Machine-learning estimates, not calculations

Task: estimate the ML-HSE06 result for Ba on Ge's site next to Ga on Ge's site in rutile GeO2 (P42/mnm) (remark: shallow levels aren't counted).
Answer: ε(+1/0) above the valence band maximum 0.55 eV

Q: What does ML-predicted HSE06 give for Be replacing a Hf atom paired with a Ta atom occupying a Hf site in HfO2 (Pca21) (remark: shallow levels aren't counted)?
A: The energy of the -6/-7 transition above the valence band top is 5.94 eV.

Task: estimate the ML-estimated HSE06 result for a complex of the V_O defect and the Mn_Y substitutional defect at nearest-neighbour separation in C-type Y2O3.
Answer: pair binding energy at total charge -3 0.48 eV

Q: What does ML-predicted HSE06 give for As on La's site next to Sr on La's site in hexagonal La2O3?
A: The pair binding energy at total charge +1 is 0.44 eV.

Q: What does estimated r2SCAN give for migration of interstitial Ru in BN (F-43m) (zinc-blende, charge +1)?
A: The hopping barrier for long-range diffusion is 1.57 eV.

Task: estimate the ML-HSE06 result for the Al_Zr-Fe_Zr pair in monoclinic ZrO2.
Answer: neutral complex dissociation energy 0.59 eV

Task: estimate the ML-HSE06 result for the nearest-neighbour pair of Re occupying one Hf site and the Ta-on-Hf substitution in Hf0.5Zr0.5O2 in hafnia's polar orthorhombic form, with Hf and Zr in alternate (001) planes (remark: shallow levels aren't counted).
Answer: location of ε(+3/+2) above the valence band edge 2.54 eV

Task: estimate the ML-HSE06 result for a single P atom replacing Si and the Be-on-C substitution side by side in 4H-SiC.
Answer: binding energy of the complex formed via Be_C(0) + P_Si(+1) → Be_C–P_Si(+1) 1.21 eV

Task: estimate the ML-predicted HSE06 result for the Fe_Zn-Sb_Zn pair in wurtzite ZnO.
Answer: binding energy (positive if they attract) (Fe_Zn(+1) + Sb_Zn(+3) → Fe_Zn–Sb_Zn(+4)) -1.18 eV

Task: estimate the ML-predicted HSE06 result for a complex of a C_Al substitution and Na replacing an Al atom in alpha-Al2O3 (R-3c).
Answer: binding energy (positive if they attract) (C_Al(+1) + Na_Al(0) → C_Al–Na_Al(+1)) 1.69 eV

Q: What does ML-predicted HSE06 give for Pt substituting for Si and an extra N atom between lattice sites on neighbouring sites in silicon?
A: The neutral complex dissociation energy is 1.47 eV.

Q: What does surrogate HSE06 give for substitutional Te on the O sublattice diffusing with a O vacancy carrying total charge 0 in MgO (rock-salt)?
A: The migration energy is 4.89 eV.

Task: estimate the ML-HSE06 result for Ta on Hf's site next to a vacancy of Si in zircon-type HfSiO4.
Answer: pair binding energy (Ta_Hf(-1) + v_Si(-4) → Ta_Hf–v_Si(-5)) -0.76 eV

Task: estimate the ML-estimated r2SCAN result for In atom at an interstitial site carrying total charge +3 in BeO (wurtzite).
Answer: migration barrier 1.9 eV

Task: estimate the ML-estimated HSE06 result for the Be-on-Mo substitution as a nearest neighbour of the Mo monovacancy in 2H-MoS2 (P63/mmc).
Answer: pair binding energy (Be_Mo(0) + v_Mo(0) → Be_Mo–v_Mo(0)) 1.84 eV

Task: estimate the estimated HSE06 result for Ti in place of one W atom beside Nb replacing a W atom in 2H-WSe2.
Answer: association energy for Nb_W(-1) + Ti_W(-2) → Nb_W–Ti_W(-3) -1.05 eV

Task: estimate the ML-r2SCAN result for Zn hopping via vacancies in TaC (Fm-3m) (rock-salt, on C's site, paired with a vacancy of C).
Answer: migration barrier 3.98 eV

Q: What does ML-r2SCAN give for interstitially diffusing Pt with charge +1 in ZnSe (zinc-blende)?
A: The migration energy is 0.31 eV.

Q: What does ML-r2SCAN give for Ti substituting Si and migrating via a Si vacancy in NiSi2 (fluorite-type)?
A: The migration enthalpy is 1.94 eV.

Task: estimate the ML-predicted HSE06 result for I on O's site next to a vacancy of Si in quartz (SiO2) (P3221) (remark: shallow levels aren't counted).
Answer: (-1/-2) level measured from the valence band maximum 6.17 eV

Q: What does ML-predicted HSE06 give for a complex of As in place of one P atom and substitutional Na on the In sublattice in cubic InP (F-43m) (remark: shallow levels aren't counted)?
A: The -1/-2 level, VBM-referenced is 0.57 eV.

Task: estimate the estimated HSE06 result for Si on the Te sublattice as a nearest neighbour of the Fe-on-Zn substitution in zinc-blende ZnTe.
Answer: binding energy evaluated at the conduction band's bottom 0.12 eV

Q: What does ML-estimated HSE06 give for a nearest-neighbor pair of Zn replacing a Sn atom and substitutional Ba on the Sn sublattice in rutile SnO2?
A: The binding energy associated with Ba_Sn(0) + Zn_Sn(-1) → Ba_Sn–Zn_Sn(-1) is 1.61 eV.

Q: What does ML-predicted HSE06 give for a complex of substitutional Mg on the In sublattice and substitutional Ta on the In sublattice in bixbyite In2O3?
A: The binding energy at E_F = the host's own trapped hole's level is 0.04 eV.